Estimates from a network trained on simulations for known or invented materials (not simulated directly).

formula & space group & system & theory & result \\
\hline
CaPtPd$_{3}$ & I4mm, tetragonal & Pt and Pd on each other's sites, charge: 0 & ML-DFT-r2SCAN & formation energy of a close antisite pair 0.0 eV \\
Ti4La2N & Fd-3m & La and Ti on each other's sites, charge: 0 & ML-DFT-r2SCAN & formation energy of a close antisite pair 1.6 eV \\
CaNi$_{4}$Se$_{6}$ & Cmcm, orthorhombic & (001) slab & ML-RPBE & ΔE_O (RPBE) 1.3 eV \\
Li2CaPuF8 & I-4 & - & ML-r2SCAN and HSE06 & static dielectric constant 8 \\